Predictions of a model fitted to DFT for real and hypothetical materials (not first-principles results)

ML-r2SCAN meta-GGA run on Ba4GeAs4 in P-43n, #218 finished: compression modulus = 38.8 GPa
ML-r2SCAN meta-GGA run on Pt/SiGe(001) stack finished: interfacial energy = -3.45 J/m^2
ML-r2SCAN+U run on CuBr2 in P21/c, #14 finished: estimated Eg = 1.02 eV
ML-r2SCAN meta-GGA run on Dy2Zn18In2Pd9 in Amm2 (remark: 4f levels left out) finished: estimated Eg = 0.00 eV